* rhombohedral Zr16InSn7Mo16 (space group R-3m): ML-r²SCAN imaginary part of the interband dielectric function at 5 eV 11.1
* Ca15Zn11Ag3Sn3 (space group Pmm2): ML-r²SCAN imaginary part of the interband dielectric function at 5 eV 4.46
* Pm5Si3 (space group I4/mcm): ML-r²SCAN imaginary part of the interband dielectric function at 5 eV 8.34
* tetragonal Zr2CuAl (space group P4/mmm): ML-r²SCAN imaginary part of the interband dielectric function at 5 eV 8.7
* Pt2OAl (space group P-31m): ML-r²SCAN imaginary part of the interband dielectric function at 5 eV 5.09
* tetragonal Y5BaS4 (space group I4/m): ML-r2SCAN+rVV10 imaginary part of the interband dielectric function at 5 eV 3.64
* ScGa6FeTePd6 (space group Pm): ML-r²SCAN imaginary part of the interband dielectric function at 5 eV 7.51
* tetragonal CsYSiNiSnSb (space group P4mm): ML-r²SCAN imaginary part of the interband dielectric function at 5 eV 6.97